Machine-learning estimates, not calculations

- orthorhombic Ag3Sn (021) deposited on orthorhombic platinum silicide (100): ML-predicted r²SCAN+rVV10 ideal work of separation 1.94 J/m²
- tetragonal Ca4As2O (001) deposited on cubic indium arsenide (100): ML-predicted r²SCAN+rVV10 ideal work of separation 0.93 J/m²
- nickel (111)/vanadium disilicide (11−21) stack: ML-predicted r²SCAN+rVV10 (remark: this method has passed no lab check, and failed one on pairs that react) ideal work of separation 4.78 J/m²
- tetragonal NbPd3 (101) deposited on rhombohedral SrSn2As2 (0001): ML-predicted r²SCAN+rVV10 ideal work of separation 2.42 J/m²